Estimates for ideal, clean interfaces

With ML-r2SCAN+rVV10, we obtain for Fm-3m HgF2(110) on P42/mnm CoF2(110) a work of separation (WoS) of 0.78 J/m^2. Calculations on Ag₂F(01-11)/Os(10-11) with ML-r2SCAN+rVV10 yield a work of separation (WoS) of 2.5 J/m^2. With ML-r2SCAN+rVV10, we obtain for SrMnO₃(111)/Si₂N₂O(110) a work of separation (WoS) of 2.38 J/m^2. Calculations on Pd₅B₂(100)/Ta(100) with ML-r2SCAN+rVV10 yield a work of separation (WoS) of 4.73 J/m^2. Calculations on VN(100)/Nb₂GaC(10-10) with ML-r2SCAN+rVV10 yield a work of separation (WoS) of 1.86 J/m^2. Calculations on PrN(100)/Sr₃GeO(010) with ML-r2SCAN+rVV10 yield a work of separation (WoS) of 0.93 J/m^2. With ML-r2SCAN+rVV10, we obtain for Ti₃O(0001)/TiRe(111) a work of separation (WoS) of 5.46 J/m^2. With ML-r2SCAN+rVV10, we obtain for Fm-3m Rh2P(110) on I-42d CuGaSe2(110) (remark: this method failed a lab check: work of separation) a work of separation (WoS) of 1.74 J/m^2. With ML-r2SCAN+rVV10, we obtain for ScSe(100)/Ba₂ZrS₄(001) (remark: this method failed a lab check: work of separation) a work of separation (WoS) of 0.69 J/m^2. Calculations on Ba₃As₁₄(010)/P₂O₅(100) with ML-r2SCAN+rVV10 yield a work of separation (WoS) of 0.42 J/m^2. With ML-r2SCAN+rVV10, we obtain for Li₂Se(110)/PrAlO₃(11-20) a work of separation (WoS) of 1.16 J/m^2. Calculations on V₂B₃(010)/YGa₂(10-11) with ML-r2SCAN+rVV10 yield a work of separation (WoS) of 3.14 J/m^2. Calculations on Rb₂Se₃(110)/InI(010) with ML-r2SCAN+rVV10 yield a work of separation (WoS) of 0.26 J/m^2. Calculations on P21/m ZrTe3(001) on Cmmm Nb5B6(010) with ML-r2SCAN+rVV10 yield a work of separation (WoS) of 2.38 J/m^2. Calculations on GaS(0001)/Li₂PdO₂(001) with ML-r2SCAN+rVV10 yield a work of separation (WoS) of 0.27 J/m^2. With ML-r2SCAN+rVV10, we obtain for Fm-3m Ag(110) on F-43m TiCoSb(100) (remark: this method failed a lab check: work of separation) a work of separation (WoS) of 1.94 J/m^2. Calculations on P2/c ZnWO4(010) on Pm-3m CsHgF3(110) with ML-r2SCAN+rVV10 yield a work of separation (WoS) of 0.57 J/m^2. With ML-r2SCAN+rVV10, we obtain for TiO₂(110) (P4₂/mnm)/CeO₂(111) a work of separation (WoS) of 1.05 J/m^2. With ML-r2SCAN+rVV10, we obtain for SrHg(100)/YPd₃(100) a work of separation (WoS) of 2.86 J/m^2. Calculations on an Ag(001)/MnP-type NiSi(011) stack with ML-r2SCAN+rVV10 (remark: this method has passed no lab check, and failed one on pairs that react) yield an interfacial cleavage energy of 2.21 J/m^2. Calculations on HoTl(110)/Si₃Ge(112) [diamond structure (110)] with ML-r2SCAN+rVV10 (remark: this method failed a lab check: work of separation) yield a work of separation (WoS) of 2.44 J/m^2. Calculations on Zr₂Ni(101)/RbO(011) with ML-r2SCAN+rVV10 (remark: this method failed a lab check: work of separation) yield a work of separation (WoS) of 0.86 J/m^2. Calculations on Pbca ZnAs(010) on P-3m1 Sm2O2S(01-11) with ML-r2SCAN+rVV10 yield a work of separation (WoS) of 0.65 J/m^2. Calculations on a Pt₃Sn(111)/molybdenum disilicide-type MoSi₂(001) stack with ML-r2SCAN+rVV10 (remark: this method has passed no lab check, and failed one on pairs that react) yield an interfacial cleavage energy of 3.56 J/m^2. With ML-r2SCAN+rVV10, we obtain for Sr(0001)/InTe(100) a work of separation (WoS) of 1.49 J/m^2. Calculations on GaAs(100)/KNbO₃(100) with ML-r2SCAN+rVV10 yield a work of separation (WoS) of 0.73 J/m^2. With ML-r2SCAN+rVV10, we obtain for WSi₂(110)/HoTl(100) a work of separation (WoS) of 3.24 J/m^2. With ML-r2SCAN+rVV10, we obtain for Nb(110)/ZrTe₅(010) a work of separation (WoS) of 1.72 J/m^2. Calculations on Ti₆Ge₅(010)/perovskite CaSnO₃(010) with ML-r2SCAN+rVV10 (remark: this method failed a lab check: work of separation) yield a work of separation (WoS) of 2.81 J/m^2. With ML-r2SCAN+rVV10, we obtain for Li₂CN₂(101)/MoO₃(100) a work of separation (WoS) of 0.46 J/m^2. With ML-r2SCAN+rVV10, we obtain for LuIr₂(111)/GdAlO₃(110) (remark: this method failed a lab check: work of separation) a work of separation (WoS) of 2.24 J/m^2. With ML-r2SCAN+rVV10, we obtain for Na₃PaF₈(110)/LiBr(110) a work of separation (WoS) of 0.3 J/m^2.